Formula & Space group & Functional & Unscreened intraband plasma energy [eV] \\
\hline
YMg$_3$Rh$_4$ & No. 166 & ML-r²SCAN & 5.33 \\
Ir$_3$TiRh$_4$ & No. 10 & ML-r²SCAN & 5.74 \\
ScPdGa$_2$ & No. 225 & ML-r²SCAN & 5.43 \\
La$_4$Au$_3$Al & No. 25 & ML-r²SCAN & 2.99 \\
Ce3SnN & Pm-3m & ML-r²SCAN & 2.69 \\
PGeS & No. 129 & ML-r²SCAN & 4.75 \\
CeFeSb$_2$ & No. 216 & ML-r²SCAN & 2.38 \\
ordered Mg$_{1.5}$Zn$_{0.5}$Pt & No. 227 & ML-r²SCAN & 4.32 \\